monoclinic Cr₄Re₃As₃P₁₂Pb₂O₄₈ in #3 | ML-hybrid DFT (HSE06) | estimated bandgap 2.16 eV
triclinic Tl₆Bi₄O₉ in #2 | ML-hybrid DFT (HSE06) | estimated bandgap 2.32 eV
trigonal Ga₂SrF₈ in #164 | ML-hybrid DFT (HSE06) | estimated bandgap 7.92 eV
cubic BaMgHfIrO₆ in #216 | ML-hybrid DFT (HSE06) | estimated bandgap 0.39 eV
trigonal RaRuTeO₆ in #156 | ML-hybrid DFT (HSE06) | estimated bandgap 2.08 eV
cubic ordered Ga₀.₂₅Al₀.₇₅Sb in #215 | ML-hybrid DFT (HSE06) | estimated bandgap 1.10 eV
orthorhombic ordered Cs₁.₅Na₀.₅PtO₃ in #40 | ML-DD-r²SCANH with spin-orbit coupling | estimated bandgap 3.46 eV
orthorhombic CaDyScSe₄ in #37 | ML-GW (G0W0 from HSE06) (remark: 4f levels left out) | estimated bandgap 2.22 eV
rhombohedral Fr₂Si₃O₇ in #166 | ML-hybrid DFT (HSE06) | estimated bandgap 5.56 eV
monoclinic Sr₂Ti₉Zn₄In₁₀Sn₂ in #6 | ML-hybrid DFT (HSE06) | estimated bandgap 0.00 eV
monoclinic Ba₃SiAs₆Se₈S₇ in #5 | ML-hybrid DFT (HSE06) | estimated bandgap 2.26 eV
tetragonal HBC in #96 | ML-hybrid DFT (HSE06) | estimated bandgap 3.82 eV
hexagonal Pr₂MgNiO₆ in #186 | ML-hybrid DFT (HSE06) (remark: 4f levels left out) | estimated bandgap 3.01 eV
K3Li4Mn3TlCuSe8 in P-1 | ML-hybrid DFT (HSE06) | estimated bandgap 2.32 eV
orthorhombic Hf₄Cd₂N in #62 | ML-hybrid DFT (HSE06) | estimated bandgap 0.00 eV
monoclinic BaSc₄Rh₆O₁₆ in #13 | ML-DD-r²SCANH | estimated bandgap 3.03 eV